According to ML-HSE06+SOC, the AlxGa1−xAs (x = 0.8125)–In0.3125Al0.6875As0.5625Sb0.4375 heterointerface, strained to In0.25Al0.75As (001) (remark: this method failed a lab check) has a valence band step from In0.3125Al0.6875As0.5625Sb0.4375 to Al0.8125Ga0.1875As of -0.7 eV.
According to ML-RPBE, a (213) slab of PtAu3 (space group I4/mmm) has a surface energy per unit area of 0.8 J/m2.
At the ML-r²SCAN on a learned potential's paths level, K_i migration in benitoite-type KCaP3O9 (ion charge: 1, path: the easiest) shows a migration energy barrier of 1.1 eV.
At the ML-r²SCAN+rVV10 level, a (10-3) slab of (Bi3Nb4H16)(BiF4) (space group P21/m) shows a surface energy per unit area of 0.3 J/m2.
At the ML-r²SCAN+rVV10 with HSE06 band edges level, the Ir(001)/BiOCl(001) interface shows an n-type SBH of 0.2 eV.
According to ML-r²SCAN, YPb3Te4 (space group Pm-3m) has an estimated band gap Eg of 0.0 eV.
According to ML-r²SCAN with HSE06 band edges, Cu-site Pm (PmCu) in MgCuP (space group Pnma) (remark: further charges may be stable; 4f levels left out) has a transition level ε(+/0) measured from the VBM of 0.5 eV.
According to ML-r²SCAN+rVV10 with HSE06 band edges, a P-on-Te antisite (PTe) in AgIn2PTe2 (space group I-4m2) (in the growth environment that most promotes this defect) (remark: further charges may be stable) has a midgap formation energy of 0.6 eV.